Machine-learning estimates, not calculations

1. monoclinic ZrO2, C-Cl pair (C_Zr–Cl_i): estimated HSE complex binding energy ((C_Zr–Cl_i)′′′ formed from C_Zr′′ + Cl_i′, isolated defects minus complex) 1.44 eV
2. monoclinic HfO2 (space group P21/c, monoclinic), Al-Se pair (Al_Hf–Se_O): ML-predicted HSE complex binding energy ((Al_Hf–Se_O)^• formed from Al_Hf′ + Se_O^••, isolated defects minus complex) 2.2 eV
3. rutile GeO2 (space group P42/mnm, tetragonal), Cl-Cu pair (Cl_i–Cu_i): ML-HSE complex binding energy ((Cl_i–Cu_i)^••• formed from Cl_i^• + Cu_i^••, isolated defects minus complex) -0.28 eV
4. wurtzite GaN, F-Ga pair (F_i–Ga_i): estimated HSE complex binding energy (neutral pair from neutral constituents, isolated defects minus complex) 3.63 eV
5. alpha-quartz SiO2 (space group P3221), As on Si's site next to Y on Si's site: surrogate HSE complex binding energy ((As_Si–Y_Si)^•• formed from As_Si^• + Y_Si^•, isolated defects minus complex) 0.07 eV
6. corundum (Al2O3), Ca-Te pair (Ca_Al–Te_O): ML-estimated HSE complex binding energy ((Ca_Al–Te_O)^••• formed from Ca_Al^× + Te_O^•••, isolated defects minus complex) 3.05 eV
7. 2H-AlN, vacancy-Li pair (V_Al–Li_i): ML-estimated HSE complex binding energy ((V_Al–Li_i)′′ formed from V_Al′′′ + Li_i^•, isolated defects minus complex) 3.89 eV
8. c-In2O3, Ca-Ca pair (Ca_In–Ca_In): ML-predicted HSE complex binding energy (E_F at midgap, isolated defects minus complex) -0.35 eV
9. ZnGaInO4 (space group P2/m, monoclinic), Ca-Sn pair (Ca_In–Sn_Ga), an ordered alloy: estimated HSE complex binding energy ((Ca_In–Sn_Ga)^• formed from Ca_In^× + Sn_Ga^•, isolated defects minus complex) 0.06 eV
10. monoclinic Ga2O3, C-N pair (C_O–N_O): estimated HSE complex binding energy (E_F at the CBM, isolated defects minus complex) 0.42 eV
11. 2H-WS2 (space group P63/mmc, hexagonal), C-F pair (C_S–F_S): ML-predicted HSE complex binding energy ((C_S–F_S)^× formed from C_S′ + F_S^•, isolated defects minus complex) 0.8 eV
12. 4H-SiC (space group P63mc, hexagonal), O-Sc pair (O_C–Sc_Si): estimated HSE complex binding energy ((O_C–Sc_Si)′ formed from O_C^× + Sc_Si′, isolated defects minus complex) 1.57 eV
13. diamond cubic Si (space group Fd-3m), interstitial Co next to interstitial vanadium (V, which isn't a vacancy): surrogate HSE complex binding energy ((Co_i–vanadium_i)^× formed from Co_i^× + vanadium_i^×, isolated defects minus complex) 0.93 eV
14. zinc-blende GaAs, Nb-P pair (Nb_Ga–P_As): ML-estimated HSE complex binding energy ((Nb_Ga–P_As)^•• formed from Nb_Ga^•• + P_As^×, isolated defects minus complex) -0.05 eV
15. anatase TiO2 (space group I41/amd), Mo on Ti's site next to P on O's site: ML-predicted HSE complex binding energy ((Mo_Ti–P_O)^× formed from Mo_Ti^• + P_O′, isolated defects minus complex) 0.4 eV
16. MgO (space group Fm-3m), Li on Mg's site next to interstitial Cl: ML-HSE complex binding energy (E_F at midgap, isolated defects minus complex) 1.06 eV